Wherever a method is named below, the value is a machine-learned estimate of what it would give, not a calculation or measurement. Some random noise has been added.

Evaluating the binding energy (positive if they attract) (between neutral defects) for the Ti-vacancy pair (Ti_i–Vac_O) in bromellite (BeO) with ML-hybrid DFT (HSE06) gives about 2.00 eV.
ML-hybrid DFT (HSE06) puts the binding energy Eb (energy released on pairing) for neutral defects for Sb on B's site next to Sn on B's site in h-BN (P63/mmc) at 1.8 eV.
ML-hybrid DFT (HSE06) E_bind for neutral pair from neutral constituents (positive = bound) for Na in an interstitial position next to a S substitutional on As in cubic GaAs: 0.7 eV.
The ML-hybrid DFT (HSE06) functional places the pair binding energy (neutral pair from neutral constituents, positive means attraction) for the Fe-Ni pair (Fe$_{i}$–Ni$_{i}$) in beta-gallium oxide at 1.2 eV.
For monolayer MoSe<sub>2</sub> with the Mn-on-Mo substitution sitting right next to an adsorbed Cl atom, we find the ML-hybrid DFT (HSE06) defect binding energy (pair and separate parts all uncharged, positive means bound) to be 1.25 eV.
ML-hybrid DFT (HSE06) puts the association energy (positive means attraction) for neutral defects for a vacancy of O next to Ca on Hf's site in HfZrO4 (Pc, an ordered alloy) at about 7.0 eV.
Checked the ML-hybrid DFT (HSE06) binding energy Eb for neutral pair from neutral constituents (positive means attraction) for a palladium-for-hafnium substitution complexed with the tungsten interstitial in monoclinic HfO₂ and got 7.23 eV.
Evaluating the binding energy of the complex for neutral pair from neutral constituents (positive = bound) for a defect pair of an interstitial Ni atom and an interstitial W atom in molybdenite (MoS$_{2}$) (P6$_{3}$/mmc) with ML-hybrid DFT (HSE06) gives 0.6 eV.
In this work, the pairing energy (isolated neutral defects minus neutral pair, positive if bound) for monolayer MoS<sub>2</sub> with one As atom in place of a host S atom sitting right next to one N atom adsorbed on the sheet at the ML-hybrid DFT (HSE06) level is 1.0 eV.
ML-hybrid DFT (HSE06) | interstitial S next to interstitial vanadium in 2H-MoS2 (P63/mmc) | binding energy (positive if they attract) (between neutral defects) | about 2.0 eV
If you need the binding energy E_b for neutral defects (> 0 is attractive) for a Cl–Sn defect pair (Cl_C–Sn_Si) in 3C-SiC (F-43m, #216), ML-hybrid DFT (HSE06) gives about 1.2 eV.
In the ML-hybrid DFT (HSE06) description of Se on Sb's site next to Sn on Ga's site in zinc-blende GaSb (F-43m), the pair binding energy (neutral defects, energy released on pairing) is 0.2 eV.
ML-hybrid DFT (HSE06) binding energy Eb (neutral defects, positive means attraction) for vanadium on La's site next to interstitial vanadium in rhombohedral LaAlO3 (R-3c): 5.50 eV.
[ML-hybrid DFT (HSE06)] The binding energy Eb (> 0 is attractive) for neutral defects for the Hf_i-Sr_Ge associate in quartz-type GeO2 is 7.9 eV.
The ML-hybrid DFT (HSE06) binding energy (positive if they attract) (between neutral defects) for the complex formed by carbon at the tellurium position and carbon at the tellurium position in ZnTe (zinc telluride) (No. 216) is about -0.4 eV.
